Surrogate-model predictions

estimated HSE06 predicts that Se at a N site next to an extra, interstitial Ga atom in alpha-GaN (remark: shallow levels aren't counted) has a transition level above valence band (+1/0) of 3.16 eV.

ML-HSE06 gives In on Hf's site next to interstitial Mn in monoclinic HfO2 (remark: shallow levels aren't counted) a E(+2/+1) − E_VBM of 2.24 eV.

ML-predicted HSE06 gives a complex of the In-on-Al substitution and the Ge_Al substitutional defect at nearest-neighbour separation in alpha-Al2O3 (remark: shallow levels aren't counted) a transition level for +1/-1 relative to the VBM of 5.55 eV.